Values estimated by a neural network for known or invented materials (not calculations).

At the ML-hybrid DFT (HSE06) level, ZnMn2(PO4)2·H2O (P21/c) shows an estimated band-gap energy of 4.56 eV.